All values below are estimates from a machine-learned model of what the named method would give, not calculations or measurements. Some random noise has been added.

Within ML-predicted HSE06, the sequential binding energy (energy with which the preformed neutral cluster holds one further neutral interstitial) for interstitial Fe held at a single NV defect in diamond-cubic Ge comes to 3.6 eV.
The ML-predicted r²SCAN value of the segregation energy for interstitial F at the interface that Ge(100) forms with WSi₂ (MoSi2 type) (remark: an idealized interface) is -1.5 eV.
Applied to Rh(001) bonded to baddeleyite-type HfO₂(1̄11) with 2.3 atoms/nm² of F in between (remark: not checked against measurements), ML-predicted r²SCAN gives the work of separation (relaxed, with the impurity staying on whichever surface gives the lower energy) as 1.1 J/m2.
The value we adopt for the ML-predicted r²SCAN segregation energy (negative when the best interface site is more stable than a site inside the semiconductor) of one Te atom in place of a host Si atom in the interfacial region of a-Ga₂O₃/Si₃Ge(001) (remark: an idealized interface; a learned potential made the glass) is -1.6 eV.
ML-predicted r²SCAN puts the segregation energy (energy change on moving the dopant from inside the semiconductor to its most stable interface site) for the VGe₂/SiGe(110) heterointerface hosting the Ru interstitial (remark: an idealized interface) at about -1.7 eV.
As for a single P4V defect in diamond-cubic Ge (Fd-3m) with a single Pt interstitial attached (remark: all defects neutral), the incremental interstitial binding energy with ML-predicted HSE06 comes out at 3.9 eV.
In ML-predicted HSE06, the capture energy (drop in energy on adding one neutral interstitial to the neutral cluster) associated with the complex formed when an interstitial Na atom joins a dopant-vacancy complex of composition AlV in Ge is 1.7 eV.
For the segregation energy (energy change on moving the dopant from inside the semiconductor to its most stable interface site) for interstitial Co located at the Si(100)/Be₅Au boundary (remark: an idealized interface), the ML-predicted r²SCAN value is -2.18 eV.
Property: binding energy (positive if they attract) (between neutral defects); system: a Cr atom occupying a Si lattice site complexed with a Cu atom occupying a Ge lattice site in zinc-blende SiGe (ordered alloy phase); ML-predicted HSE06 value: about 0.49 eV.
ML-predicted HSE06 | a sulfur–carbon defect pair (S_O–C_i) in B4 ZnO | binding energy (positive if they attract) (between neutral defects) | -0.3 eV
Property: binding energy (neutral pair from neutral constituents, positive if bound); system: the Bᵢ–Hfᵢ center in cubic diamond (carbon); ML-predicted HSE06 value: 3.9 eV.
The ML-predicted r²SCAN functional places the interface segregation energy (lowest-energy interface site minus semiconductor bulk site) for substitutional Sn at the TaC/Si(110) interface (remark: an idealized interface) at about -0.53 eV.
